Approximate values: calculated results with some random noise added.

Approximate r²SCAN+rVV10 puts the work of separation for a Bi4Ge3O12 (100)/SiO2 (001) (I-42d) stack at 2.3 J/m².
As for vacancy-assisted diffusion of substitutional Cl on O sites in α-quartz GeO2 (q = +1), the top of the highest hop in which the guest moves with approximate r2SCAN comes out at about 3.73 eV.
Q: What is the approximate HSE06 segregation energy (from the interior of Si0.5Ge0.5) for beryllium replacing germanium or silicon at the interface of Si0.5Ge0.5 grown on (001)-oriented germanium (1.55×10¹⁴ per cm²) (remark: the alloy is an ordered stand-in)? A: -0.5 eV.
Based on approximate HSE06, the transition level above valence band (+2/0) for an O monovacancy in Ga1 In1 O4 Zn1 (P2/m, an ordered alloy) is estimated at 2.76 eV.
With approximate HSE06 + spin-orbit coupling, the shift of the electron barrier for B for Si in the film (site 1, with 1 Ti, 3 Ge and 1 Si as neighbours) at a contact of amorphous Ti0.50(Si,Ge)0.50 on Si0.5Ge0.5, sample 18 is 0.04 eV.
The approximate r²SCAN+rVV10 with HSE06 band edges prediction for the valence offset (film less substrate) of I-42m Cu2CdGeSe4(001) on P63/mmc WSe2(0001) is 0.13 eV.
The shift of the electron barrier obtained with approximate HSE06 + spin-orbit coupling for the P-doped a-Ti0.50Si0.50/Si contact (sample 4, dopant on Si site 1 in the film, coordination 1 Ti + 3 Si) is -0.01 eV.
The segregation energy per defect obtained with approximate r²SCAN (Ansatz, relaxing) for a Σ3(111) molybdenum boundary with S inserted in cavity 1 and its tight-site atom replaced by S is -1.67 eV.
Applied to the Ir Σ17(223) GB with H_i (site 2) + C_i (site 3) + N_Ir (loose site) + P_Ir (tight site), approximate LDA (VASP, on a learned potential's structure, mesh ang: 21) gives the segregation energy per defect as -1.22 eV.
